Surrogate-model predictions

| compound | case | method | remark | energy of the 0/-2 transition above the valence band top [eV] |
|---|---|---|---|---|
| monoclinic HfO2 | complex of Ba replacing a Hf atom and Sr on the Hf site | surrogate HSE06 | shallow levels aren't counted | 1.55 |